Compound & Method & Remark & ε(0) \\
\hline
76.5GeO$_{2}$-17.3B$_{2}$O$_{3}$-6.2Li$_{2}$O glass (mol%) & ML-r²SCAN & a learned potential made the glass & 5.76 \\
70.4Ga$_{2}$O$_{3}$-14.8In$_{2}$O$_{3}$-14.8SiO$_{2}$ glass (mol%) & ML-r²SCAN & a learned potential made the glass & 11.3 \\
amorphous Zn17Se83 & ML-r²SCAN & a learned potential made the glass & 10.4 \\
61.9HfO$_{2}$-22.1ZrO$_{2}$-10.5La$_{2}$O$_{3}$-5.5TeO$_{2}$ glass (mol%) & ML-r²SCAN & a learned potential made the glass & 21.2 \\
Ti$_{0.52}$Al$_{0.35}$Y$_{0.13}$O$_{1.071}$N$_{0.459}$ glass & ML-r²SCAN & a learned potential made the glass & 21.5 \\
amorphous Pb72Ti15Al13 oxide & ML-r²SCAN & a learned potential made the glass & 19.6 \\
amorphous Si62Na28B6Hf4 oxide & ML-r²SCAN & a learned potential made the glass & 5.49 \\
25.8In$_{2}$O$_{3}$-47.8ZnO-26.4SnO$_{2}$ glass (mol%) & ML-r²SCAN & a learned potential made the glass & 15.2 \\
amorphous Si65Ca29Ti6 oxide & ML-r²SCAN & a learned potential made the glass & 7.10 \\
amorphous Zr65Si12La12Al11 oxynitride with 45% N & ML-r²SCAN & a learned potential made the glass & 24.0 \\
71.5SiO$_{2}$-24.9SrO-3.6P$_{2}$O$_{5}$ glass (mol%) & ML-r²SCAN & a learned potential made the glass & 6.22 \\
amorphous Sn49In40B6Ga5 oxide & ML-r²SCAN & a learned potential made the glass & 14.8 \\
amorphous Nb58Ga17In17Zn8 oxide & ML-r²SCAN & a learned potential made the glass & 18.7 \\
57.3TiO$_{2}$-22Ta$_{2}$O$_{5}$-20.7SiO$_{2}$ glass (mol%) & ML-r²SCAN & a learned potential made the glass & 17.8 \\
In$_{8}$Ge$_{5}$Sb$_{6}$Se$_{81}$ glass & ML-r²SCAN & a learned potential made the glass & 13.1 \\
59.8SiO$_{2}$-14.9Na$_{2}$O-25.3GeO$_{2}$ glass (mol%) & ML-r²SCAN & a learned potential made the glass & 5.63 \\
37.5Na$_{2}$O-52.9TiO$_{2}$-9.6La$_{2}$O$_{3}$ glass (mol%) & ML-r²SCAN & a learned potential made the glass & 14.4 \\
B$_{37}$Bi$_{37}$Se$_{26}$ glass & ML-r²SCAN & a learned potential made the glass & 20.9 \\
amorphous Mo54Hf39Ba7 oxynitride with 25% N & ML-r²SCAN & a learned potential made the glass & 19.1 \\
Bi$_{0.75}$B$_{0.25}$O$_{0.644}$N$_{0.571}$ glass & ML-r²SCAN & a learned potential made the glass & 25.3 \\
amorphous W46Sb7Se37S10 & ML-r²SCAN & a learned potential made the glass & 16.7 \\
As$_{23}$Ge$_{28}$Se$_{49}$ glass & ML-r²SCAN & a learned potential made the glass & 12.1 \\
As$_{25}$In$_{61}$Te$_{14}$ glass & ML-r²SCAN & a learned potential made the glass & 29.4 \\
Hf$_{0.89}$Lu$_{0.08}$Si$_{0.03}$O$_{0.784}$N$_{0.784}$ glass & ML-r²SCAN & a learned potential made the glass & 24.0 \\
55.3HfO$_{2}$-17.6Y$_{2}$O$_{3}$-27.1ZrO$_{2}$ glass (mol%) & ML-r²SCAN & a learned potential made the glass & 20.5 \\
Si$_{7}$Te$_{75}$S$_{18}$ glass & ML-r²SCAN & a learned potential made the glass & 28.6 \\
Sb$_{28}$Si$_{16}$Se$_{56}$ glass & ML-r²SCAN & a learned potential made the glass & 14.2 \\
37.9Al$_{2}$O$_{3}$-62.1TeO$_{2}$ glass (mol%) & ML-r²SCAN & a learned potential made the glass & 12.1 \\
amorphous S66La28B6 oxide & ML-r²SCAN & a learned potential made the glass & 8.6 \\
71La$_{2}$O$_{3}$-29P$_{2}$O$_{5}$ glass (mol%) & ML-r²SCAN & a learned potential made the glass & 18.5 \\
amorphous Nb43Ti37La20 oxide & ML-r²SCAN & a learned potential made the glass & 26.5 \\
Al$_{0.57}$Si$_{0.43}$O$_{1.312}$N$_{0.269}$ glass & ML-r²SCAN & a learned potential made the glass & 7.19 \\